About these data: all values are estimated by a machine-learned model of the named method and are neither calculated nor measured. Some random noise has been added.

Density functional theory with ML-estimated r2SCAN puts the relaxed work of separation for Au(111) on SrO(001) (rock salt structure) with a sheet density of 1.1e15 Zr atoms per cm² where the two meet (remark: not checked against measurements) at 1.50 J/m2.
Result for the Ag(111)/rutile-type IrO2(110) junction incorporating C at 1/4 monolayer coverage (remark: not checked against measurements), ML-estimated r2SCAN level, work of separation (relaxed, with the impurity staying on whichever surface gives the lower energy): 0.08 J/m2.
Evaluating the work of separation after relaxation for the interface between Tl(0001) and NbB(111) (CrB structure) containing 1.12 ML of H (remark: this method has passed no lab check, and failed one on pairs that react) with ML-estimated r2SCAN+rVV10 gives 0.99 J/m2.
ML-estimated r2SCAN+rVV10 predicts the relaxed work of adhesion for a layer of Pt3Sn(111) on a substrate of V-ended aluminium diboride-type VB2(0001) with an amount of B equivalent to 0.38 ML sandwiched between them (remark: this method has passed no lab check, and failed one on pairs that react) to be 4.7 J/m².
When an overlayer of Pb(111) on rock salt-type MgO(110) with 5.4e14 B atoms per square centimetre at the buried interface (remark: not checked against measurements) is treated with ML-estimated r2SCAN, the relaxed adhesion energy (work per area to split the interface, minimized over which surface keeps the impurity) is 0.8 J/m².
Next is the Os(0001)/W-ended tungsten carbide-type WC(0001) stack with S at 0.85 monolayer coverage between the layers (remark: this method has passed no lab check, and failed one on pairs that react), where ML-estimated r2SCAN+rVV10 puts the work of adhesion (energy per area to part the interface into relaxed surfaces, leaving the impurity where the energy is lower) at 2.1 J/m².
We report the ML-estimated r2SCAN+rVV10 relaxed work of separation (cost per unit area of detaching the film, with the impurity on the more favourable face) for a film of Pt(001) on Pd2Si(11-21) (Fe2P structure) with Cl at 13.2 atoms per nm² at the interface (remark: this method has passed no lab check, and failed one on pairs that react) as 2.5 J/m2.
With ML-estimated r2SCAN+rVV10, the relaxed separation work for a layer of Sn(100) on a substrate of rock salt-type ZrN(001) with H impurities at 1.4e15 cm⁻² sandwiched between them (remark: this method has passed no lab check, and failed one on pairs that react) is about 1.1 J/m².
In the ML-estimated r2SCAN+rVV10 description of the interface between Sn(100) and SnO2(101) (rutile structure) containing Mn at 0.58 monolayer coverage (remark: this method failed a lab check: a work of adhesion's change between two substrates), the work of separation (relaxed separated slabs minus the joined interface, per unit area, with the impurity on its preferred side) is 1.23 J/m2.
For a layer of Pb(111) on a substrate of B-ended aluminium diboride-type TaB2(0001) with 1.2e15 C atoms per square centimetre sandwiched between them (remark: this method has passed no lab check, and failed one on pairs that react), the relaxed interfacial work of separation at the ML-estimated r2SCAN+rVV10 level of theory is 0.4 J/m².
Going by ML-estimated r2SCAN+rVV10, the relaxed interfacial work of separation for a film of Cd(0001) on tetragonal zirconia-type ZrO2(101) with 6.6e14 atoms/cm² of Zr at the interface (remark: this method failed a lab check: a work of adhesion's change between two substrates) should be about 2.0 J/m².
In this work, the film-substrate work of separation (including relaxation, with the impurity remaining on the surface where it is more stable) for the Pd(001)/CaO(001) (rock salt structure) stack with Al at a coverage of 1/4 ML between the layers (remark: not checked against measurements) at the ML-estimated r2SCAN level is 1.5 J/m2.
The ML-estimated r2SCAN result for the relaxed work of separation (impurity left on the energetically preferred surface) of Ag(111) in contact with WSi2(001) (molybdenum disilicide structure) across an interface containing 1.2e15 atoms/cm² of F (remark: not checked against measurements) is 0.29 J/m².
The predicted relaxed work of separation (impurity left on the energetically preferred surface) for W(110) on CaO(110) (rock salt structure) with 3.1e14 Ti atoms per square centimetre where the two meet (remark: this method failed a lab check: a work of adhesion's change between two substrates), using ML-estimated r2SCAN+rVV10, is 3.0 J/m².
Note on Pd(001) in contact with bixbyite-type Y2O3(110) across an interface containing Ti at a dose of 3.8e14 cm^-2 (remark: this method failed a lab check: a work of adhesion's change between two substrates): interfacial work of separation with ML-estimated r2SCAN+rVV10 is about 1.74 J/m2.
Turning to Sb(0001) bonded to NiSi(111) (MnP structure) with 7.0e14 atoms/cm² of Cl in between (remark: not checked against measurements), the ML-estimated r2SCAN relaxed separation work (lower of the values for leaving the impurity on the film or on the substrate) amounts to about 0.14 J/m2.
The ML-estimated r2SCAN result for the work of adhesion (energy per area to part the interface into relaxed surfaces, leaving the impurity where the energy is lower) of Bi(0001) bonded to GaN(10-10) (wurtzite structure) with F at 1.71 monolayer coverage in between (remark: not checked against measurements) is 0.60 J/m2.
